| Crystal | Symmetry | Method | Normal-incidence reflectance below the band gap |
|---|---|---|---|
| CrSc2O6 | I-42m, No. 121 | ML-hybrid DFT (HSE06) | 0.122 |
| GaPtDy3S7 | P63, No. 173 | ML-r²SCAN and HSE06 | 0.201 |
| ordered K0.5Rb0.5FeSi4AgO10 | P-1, No. 2 | ML-hybrid DFT (HSE06) | 0.0550 |
| CrCoY2O6 | P21/c, No. 14 | ML-r²SCAN+U and HSE06 | 0.147 |
| CuYSrSeTe2 | Cmcm, No. 63 | ML-hybrid DFT (HSE06) | 0.214 |
| ZnMnMgP2O8 | P63, No. 173 | ML-hybrid DFT (HSE06) | 0.0625 |
| AlMnO3 | P-1, No. 2 | ML-hybrid DFT (HSE06) | 0.125 |
| HgP3Se | P41212, No. 92 | ML-hybrid DFT (HSE06) | 0.253 |
| Ti8ZrSr2O20 | I422, No. 97 | ML-DFT (r2SCAN) | 0.153 |
| Nb2Li6Te7 | P-1, No. 2 | ML-hybrid DFT (HSE06) | 0.253 |
| SnFe2Mg2F10 | Aem2, No. 39 | ML-r²SCAN+U and HSE06 | 0.0467 |
| SmLaSiO5 | C2/m, No. 12 | ML-hybrid DFT (HSE06) | 0.089 |